Machine-learning estimates for possibly hypothetical materials (not simulated directly):

When Mg5SbTeSe2S6 (C2/c, No. 15) is calculated with ML-r2SCAN, the predicted E_gap is 0.03 eV.
When Ca2ZrO4 (P21/c, No. 14) is calculated with ML-r2SCAN, the predicted E_gap is 4.47 eV.
When NaCa7W8O31F (P1, No. 1) is calculated with ML-r²SCAN0, the predicted E_gap is 6.90 eV.
We ran ML-r2SCAN on Sr5Ce2Hf5C10N26 (C2/m) and found that its predicted E_gap is 0.75 eV.
We ran ML-r2SCAN on La2Co3Nb (C2, No. 5) and found that its predicted E_gap is 0.00 eV.
We ran ML-r2SCAN on Pt9Zn2Ga (Cmc21, No. 36) and found that its predicted E_gap is 0.00 eV.
When CrPd9Y2 (P4/mmm, No. 123) is calculated with ML-r2SCAN, the predicted E_gap is 0.00 eV.
When LaPtBN (P4/nmm, No. 129) is calculated with ML-r2SCAN, the predicted E_gap is 0.00 eV.
When SrLaPt8B2 (R3, No. 146) is calculated with ML-r2SCAN, the predicted E_gap is 0.00 eV.
We ran ML-r2SCAN on MgCd7Be8O16 (Pnnm, No. 58) and found that its predicted E_gap is 2.00 eV.
When KF2·4H2O (P21/c) is calculated with ML-r²SCAN+rVV10, the predicted E_gap is 6.08 eV.
When Ba2Pt5Ge3 (Pmn21, No. 31) is calculated with ML-r2SCAN, the predicted E_gap is 0.00 eV.
When TiSnRuO6 (P41212, No. 92) is calculated with ML-r2SCAN, the predicted E_gap is 0.33 eV.
When CaTi11O20 (P-1, No. 2) is calculated with ML-r²SCAN+U, the predicted E_gap is 0.73 eV.
We ran ML-r2SCAN on Sr5MgN3O13 (P42/mmc) and found that its predicted E_gap is 0.00 eV.
When Hg4ZnAs2Br4 (I-4, No. 82) is calculated with ML-r²SCAN+rVV10, the predicted E_gap is 1.66 eV.
We ran ML-r2SCAN on Pr2Nd4S3O6 (P-421c, No. 114) (remark: 4f levels left out) and found that its predicted E_gap is 3.02 eV.
We ran ML-r2SCAN on ScB3Pt12Rh11 (P4/mbm) and found that its predicted E_gap is 0.00 eV.
When Ca3Ge2SbPt6Au5 (Cmcm, No. 63) is calculated with ML-r2SCAN, the predicted E_gap is 0.00 eV.
When PrLaCo4 (F-43m, No. 216) is calculated with ML-r2SCAN (remark: 4f levels left out), the predicted E_gap is 0.00 eV.
We ran ML-r2SCAN on TaV5CuPt (R-3m, No. 166) and found that its predicted E_gap is 0.00 eV.
When BiSc(BO3)2 (R-3, No. 148) is calculated with ML-r2SCAN, the predicted E_gap is 4.30 eV.
We ran ML-r2SCAN on Ba9Ti3Ga7Sn9 (C2/m, No. 12) and found that its predicted E_gap is 0.00 eV.
We ran ML-r²SCAN+rVV10 on Nb4BiAs4C3 (Pm, No. 6) and found that its predicted E_gap is 0.00 eV.
When Pt3Al2Ga (Cmcm, No. 63) is calculated with ML-r2SCAN, the predicted E_gap is 0.00 eV.
We ran ML-r2SCAN on HfCoIn2 (Pmmn, No. 59) and found that its predicted E_gap is 0.00 eV.
We ran ML-r²SCAN+rVV10 on Mg2SbS3Cl (P-3m1, No. 164) and found that its predicted E_gap is 1.53 eV.
When Ca2In5 (C2/m) is calculated with ML-r2SCAN, the predicted E_gap is 0.00 eV.
We ran ML-r²SCAN+U on CeSbO4 (P21/c, No. 14) and found that its predicted E_gap is 0.84 eV.
We ran ML-r²SCAN+rVV10 on In2Sn3Te3 (Pm-3m, No. 221) and found that its predicted E_gap is 0.00 eV.
When V2Pd9As (P212121, No. 19) is calculated with ML-r2SCAN, the predicted E_gap is 0.00 eV.
When Cs2HgSnS4 (I-4, No. 82) is calculated with ML-r2SCAN, the predicted E_gap is 2.14 eV.